Values estimated by a neural network for real and hypothetical materials

ML-r²SCAN+rVV10 with HSE06 band edges run on molybdenum telluride (MoTe2) [R3m], Nb replacing Mo (Nb(Mo)) (remark: further charges may be stable) finished: acceptor ionization energy (0/-1) = 0.08 eV
ML-HSE06 run on thorium tantalum oxide (ThTa3O6) [R-3], vacancy on the Ta sublattice (V(Ta)) (remark: further charges may be stable) finished: acceptor ionization energy (0/-1) = 0.77 eV
ML-DD-RSH-CAM run on YScSe3 [C2/m], Mn on Y's site (remark: further charges may be stable) finished: acceptor ionization energy (0/-1) = 0.33 eV
ML-r²SCAN+rVV10 with HSE06 band edges run on La3CuGeTe7 [P6_3], N replacing Te (N(Te)) (remark: further charges may be stable) finished: acceptor ionization energy (0/-1) = 0.05 eV
ML-r²SCAN+rVV10 with HSE06 band edges run on In7GaP8 [F-43m], P vacancy (remark: further charges may be stable) finished: acceptor ionization energy (0/-1) = 1.12 eV
ML-r²SCAN with HSE06 band edges run on bismuth telluride (Bi2Te3) [Fmm2], Te interstitial (Te(i)) (remark: further charges may be stable) finished: acceptor ionization energy (0/-1) = 0.76 eV
ML-r²SCAN+rVV10 with HSE06 band edges run on silver zinc indium telluride (AgZn2InTe4) [I-42m], Mg replacing In (Mg(In)) (remark: further charges may be stable) finished: acceptor ionization energy (0/-1) = 0.04 eV
ML-HSE06 run on BaNbSbO6 [P-31c], Ti on Nb's site (remark: further charges may be stable) finished: acceptor ionization energy (0/-1) = 1.25 eV
ML-r²SCAN with HSE06 band edges run on Cu4SiP8 [I4_1/a], vacancy on the P sublattice (V(P)) (remark: further charges may be stable) finished: acceptor ionization energy (0/-1) = 0.86 eV
ML-r²SCAN with HSE06 band edges run on RbH2I3O9 [P1], Br on O's site (remark: further charges may be stable) finished: acceptor ionization energy (0/-1) = 2.64 eV
ML-r²SCAN with HSE06 band edges run on radium copper thorium sulfide (RaCu2ThS4) [C2/m], vacancy on the S sublattice (V(S)) (remark: further charges may be stable) finished: acceptor ionization energy (0/-1) = 1.90 eV
ML-r²SCAN with HSE06 band edges run on calcium tin oxide (Ca6SnO8) [Fm-3m], Li replacing Sn (Li(Sn)) (remark: further charges may be stable) finished: acceptor ionization energy (0/-1) = 1.31 eV
ML-r²SCAN+rVV10 with HSE06 band edges run on beryllium aluminum sulfide (BeAl2S4) [Pnma], vacancy on the Al sublattice (V(Al)) (remark: further charges may be stable) finished: acceptor ionization energy (0/-1) = 1.25 eV
ML-DD-RSH-CAM run on CuCdAlTe3 [Cm], Al on Te's site (remark: further charges may be stable) finished: acceptor ionization energy (0/-1) = 0.95 eV
ML-r²SCAN with HSE06 band edges run on MgCdSi2P4 [I-4], C replacing P (C(P)) (remark: further charges may be stable) finished: acceptor ionization energy (0/-1) = 0.28 eV
ML-PBE0 run on zinc tungsten oxide (Zn3WO6) [Pa-3], vacancy on the O sublattice (V(O)) (remark: further charges may be stable) finished: acceptor ionization energy (0/-1) = 3.98 eV
ML-r²SCAN with HSE06 band edges run on GaAs [P63mc], Mg on Ga's site (remark: further charges may be stable) finished: acceptor ionization energy (0/-1) = 0.03 eV
ML-r²SCAN+rVV10 with HSE06 band edges run on AgC6F5 [Cmcm], Al on F's site (remark: further charges may be stable) finished: acceptor ionization energy (0/-1) = 2.39 eV
ML-r²SCAN with HSE06 band edges run on AgZn2AlO4 [I-42m], Ag on Zn's site (remark: further charges may be stable) finished: acceptor ionization energy (0/-1) = 1.51 eV
ML-HSE06 run on Ba4Nb2TeO12 [R3m], N replacing O (N(O)) (remark: further charges may be stable) finished: acceptor ionization energy (0/-1) = 1.58 eV
ML-r²SCAN+rVV10 with HSE06 band edges run on C3H4BN2Cl3 [P-1], Se replacing Cl (Se(Cl)) (remark: further charges may be stable) finished: acceptor ionization energy (0/-1) = 2.79 eV
ML-r²SCAN with HSE06 band edges run on Li2ZnGeO4 [Pmn2_1], N replacing O (N(O)) (remark: further charges may be stable) finished: acceptor ionization energy (0/-1) = 2.91 eV
ML-HSE06 run on MgTeO3F2 [Cmcm], vanadium replacing Mg (remark: further charges may be stable) finished: acceptor ionization energy (0/-1) = 4.40 eV
ML-HSE06 run on copper magnesium indium selenide (CuMg2InSe4) [I-42m], Cu-on-Mg antisite defect (Cu(Mg)) (remark: further charges may be stable) finished: acceptor ionization energy (0/-1) = 0.68 eV